These notes report only estimates from a machine-learned model of what the named methods would give, not calculations or measurements. Some random noise has been added.

The pairing energy (positive = bound) for neutral defects obtained with ML-predicted HSE06 hybrid DFT for a complex of a substitutional niobium impurity at the scandium site and a substitutional arsenic impurity at the oxygen site in C-type Sc₂O₃ is 3.2 eV.
Turning to a defect pair of F substituting for Si and O at an interstitial site in zinc-blende SiGe (modeled as an ordered alloy), the ML-predicted HSE06 hybrid DFT binding energy (positive if they attract) (between neutral defects) amounts to 1.6 eV.
Next is a gold interstitial defect adjacent to gold at the aluminum position in theta-Al$_{2}$O$_{3}$, where ML-predicted HSE06 hybrid DFT puts the binding energy (neutral defects, > 0 is attractive) at about 2.0 eV.
In this work, the interfacial work of separation for Co(0001) in contact with Ga2O3(100) (β-gallia structure) across an interface containing a sheet density of 7.6e14 H atoms per cm² (remark: not checked against measurements) at the ML-predicted r2SCAN meta-GGA level is 0.43 J/m2.
Within the ML-predicted r2SCAN meta-GGA approximation, the segregation energy (negative when the best interface site is more stable than a site inside the semiconductor) for the Mo_i defect at the ZrCu5/Si(111) interface (remark: an idealized interface) takes the value -2.02 eV.
For reference, the ML-predicted HSE06 hybrid DFT binding energy of the complex for neutral pair from neutral constituents (positive if bound) for a nearest-neighbor Pd_Si–Na_Si pair in diamond cubic silicon is 2.1 eV.
Here the impurity-modified work of separation for Au(111) on Sc2O3(110) (bixbyite type) with 2/3 ML of O where the two meet (remark: not checked against measurements) is given by ML-predicted r2SCAN meta-GGA as 1.15 J/m2.
For yttrium on the gallium site paired with an interstitial oxygen atom in gallium arsenide, the binding energy of the complex (> 0 is attractive) for neutral pair from neutral constituents at the ML-predicted HSE06 hybrid DFT level of theory is 1.2 eV.
Next is one Br atom in place of a host Se atom and an extra vanadium atom on the monolayer on neighbouring sites in 1L-MoSe2, where ML-predicted HSE06 hybrid DFT puts the neutral-pair binding energy (positive when the pair is more stable than its separate neutral parts) at 2.0 eV.
At the ML-predicted HSE06 hybrid DFT level, the complex binding energy (energy cost of separating the pair) for neutral defects for a defect pair of germanium-site scandium and lithium in an interstitial position in zinc blende Si<sub>0.5</sub>Ge<sub>0.5</sub> (ordered mixed crystal) is about 1.3 eV.
Going by ML-predicted HSE06 hybrid DFT, the binding energy (positive if they attract) (between neutral defects) for interstitial Nb next to interstitial Zn in diamond-cubic Ge (Fd-3m) should be about 1.24 eV.
We consider the defect in elemental silicon made by adding the Al interstitial to a vacant site bordered by two In in substitutional positions (remark: all defects neutral), for which the ML-predicted HSE06 hybrid DFT interstitial trapping energy is 2.9 eV.
When a single Cr interstitial located at the Si(110)/Sr boundary (remark: an idealized interface) is treated with ML-predicted r2SCAN meta-GGA, the interface segregation energy is -1.7 eV.
If ML-predicted HSE06 hybrid DFT is used for one C atom in an interstitial position bound to a vacant site bordered by two As in substitutional positions in germanium, the resulting interstitial trapping energy (energy before capture minus energy after, neutral charge states throughout) is 2.5 eV.
For a Hf interstitial neighboring a Cl interstitial in antiferrodistortive SrTiO3, the ML-predicted HSE06 hybrid DFT complex binding energy (positive if bound) for neutral pair from neutral constituents is 4.4 eV.
For the association energy (neutral pair from neutral constituents, isolated defects minus complex) of Na on Al's site next to interstitial Pd in wurtzite AlN (P63mc), ML-predicted HSE06 hybrid DFT yields 5.1 eV.
